# Learned estimates of DFT results for known or invented materials (not calculations)

When monoclinic Be2ZnSe3 (Cc, monoclinic) is calculated with ML-r2SCAN+rVV10, averaged at 300 K, the mean hole mass is 0.62 mₑ.
We ran ML-DFT-r2SCAN on trigonal ZnPtTeO6 (P312, trigonal) and found that its hole mass is 3.14 m_e.